Machine-learning estimates, not calculations

crystal; theory; remark; result
Ta₂B (101) on NbB (111); ML-predicted r²SCAN+rVV10; -; work of separation (WoS) 7.84 J m⁻²
Pm-3m PdCu3(111) on R-3c InF3(0001); ML-predicted r²SCAN+rVV10; this method failed a lab check: work of separation; work of separation (WoS) 0.72 J m⁻²
Al (100) on YNi₂ (111); ML-predicted r²SCAN+rVV10; -; work of separation (WoS) 3.54 J m⁻²
V (100) on TbZn (100); ML-predicted r²SCAN+rVV10; -; work of separation (WoS) 3.29 J m⁻²
LuRh₂ (100) on LaBO₃ (101); ML-predicted r²SCAN+rVV10; this method failed a lab check: work of separation; work of separation (WoS) 1.84 J m⁻²
NdCd (100) on SrCu₂O₂ (101); ML-predicted r²SCAN+rVV10; this method failed a lab check: work of separation; work of separation (WoS) 1.99 J m⁻²
Ba₂CaWO₆ (110) on AlSb (100); ML-predicted r²SCAN+rVV10; -; work of separation (WoS) 1.81 J m⁻²
I4/mmm Hf3Te2(001) on P63/mmc Pt2B(10-10); ML-predicted r²SCAN+rVV10; -; work of separation (WoS) 0.85 J m⁻²
VN (100) on Cs (111); ML-predicted r²SCAN+rVV10; -; work of separation (WoS) 0.45 J m⁻²
SrPd₅ (112̄1) on BaI₂ (001); ML-predicted r²SCAN+rVV10; this method failed a lab check: work of separation; work of separation (WoS) 0.93 J m⁻²
TaB₂ (0001) on Sn (100); ML-predicted r²SCAN+rVV10; -; work of separation (WoS) 3.2 J m⁻²
TiSi (001)/Cu (111) interface; ML-predicted r²SCAN+rVV10; this method has passed no lab check, and failed one on pairs that react; interfacial cleavage energy 2.85 J m⁻²